Estimated by a model fitted to DFT

compound, method, remark, result
rhombohedral Sb (0001)/cubic RuAl (100), estimated r²SCAN+rVV10, -, separation work 3.31 J m-2
Pnma YCuS2(001) on P-3m1 Pr2O2S(0001), estimated r²SCAN+rVV10, -, separation work 0.59 J m-2
Cu (111) in contact with WB (112), estimated r²SCAN+rVV10, "this method has passed no lab check, and failed one on pairs that react", ideal work of separation (W_sep) 3.39 J m-2
Ta (110) in contact with CaTiO3 (001), estimated r²SCAN+rVV10, this method failed a lab check: a work of adhesion's change between two substrates, ideal work of separation (W_sep) 2.23 J m-2
orthorhombic BaAg2 (121)/trigonal GeO2 (10-10), estimated r²SCAN+rVV10, this method failed a lab check: work of separation, separation work 2.23 J m-2
hexagonal Hf (10-10)/cubic KCl (100), estimated r²SCAN+rVV10, this method failed a lab check: work of separation, separation work 0.56 J m-2
cubic YAg (110)/cubic Sc4C3 (110), estimated r²SCAN+rVV10, this method failed a lab check: work of separation, separation work 2.63 J m-2
P3121 B2O3(01-11) on P-3m1 BaMg2As2(10-11), estimated r²SCAN+rVV10, -, separation work 0.75 J m-2